Estimates for ideal, clean interfaces

## P63/mmc V2GaC(0001) on P63/mmc WSe2(0001)
ML-predicted r²SCAN+rVV10 results
remark: this method failed a lab check: work of separation
work of separation per unit area: 1.56 J m⁻²

## Fm$\bar{3}$m La (111)/Pm$\bar{3}$n Mo$_{3}$Si (100)
ML-predicted r²SCAN+rVV10 results
work of separation per unit area: 3.18 J m⁻²

## Fd$\bar{3}$m LaPt$_{2}$ (100)/I$\bar{4}$ ZnGa$_{2}$Se$_{4}$ (100)
ML-predicted r²SCAN+rVV10 results
remark: this method failed a lab check: work of separation
work of separation per unit area: 1.69 J m⁻²

## Pm-3m YPt3(100) on Fd-3m LaRu2(100)
ML-predicted r²SCAN+rVV10 results
work of separation per unit area: 3.98 J m⁻²

## F$\bar{4}$3m BP (111)B/F$\bar{4}$3m GaN (110)
ML-predicted r²SCAN+rVV10 results
work of separation per unit area: 1.55 J m⁻²

## AgMg (110)/MoSi-terminated Mo$_{3}$Si (001) interface
ML-predicted r²SCAN+rVV10 results
remark: this method has passed no lab check, and failed one on pairs that react
interface separation energy: 2.51 J m⁻²

## Pnma TiSi (210)/C2/m NbTe$_{2}$ (20$\bar{1}$)
ML-predicted r²SCAN+rVV10 results
work of separation per unit area: 0.8 J m⁻²

## P4/mmm TiAl (101)/Pnna GeAsSe (001)
ML-predicted r²SCAN+rVV10 results
remark: this method failed a lab check: work of separation
work of separation per unit area: 1.62 J m⁻²

## P$\bar{6}$m2 ZrTe (11$\bar{2}$0)/P6$_{3}$/mmc Sr (10$\bar{1}$1)
ML-predicted r²SCAN+rVV10 results
work of separation per unit area: 1.13 J m⁻²

## P6$_{3}$/mmc Lu (10$\bar{1}$0)/Pna2$_{1}$ ZnGeN$_{2}$ (010)
ML-predicted r²SCAN+rVV10 results
remark: this method failed a lab check: work of separation
work of separation per unit area: 3.54 J m⁻²

## P4$_{2}$/mbc SeO$_{2}$ (100)/I$\bar{4}$2d SiO$_{2}$ (101)
ML-predicted r²SCAN+rVV10 results
work of separation per unit area: 0.92 J m⁻²

## Pm-3m LuMg(110) on P63/mmc V2AlC(0001)
ML-predicted r²SCAN+rVV10 results
work of separation per unit area: 3.33 J m⁻²

## F$\bar{4}$3m InAs (111)A/R$\bar{3}$ NiTiO$_{3}$ (0001)
ML-predicted r²SCAN+rVV10 results
work of separation per unit area: 1.23 J m⁻²

## I4/mmm NbGa$_{3}$ (001)/I4/mmm Mn$_{2}$Au (001)
ML-predicted r²SCAN+rVV10 results
work of separation per unit area: 2.95 J m⁻²

## R$\bar{3}$m Pt$_{3}$Te$_{4}$ (0001)/P4/mmm CuAu (001)
ML-predicted r²SCAN+rVV10 results
work of separation per unit area: 1.72 J m⁻²

## Pm-3m CoGa(110) on Pnma CsPbBr3(010)
ML-predicted r²SCAN+rVV10 results
remark: this method failed a lab check: work of separation
work of separation per unit area: 0.62 J m⁻²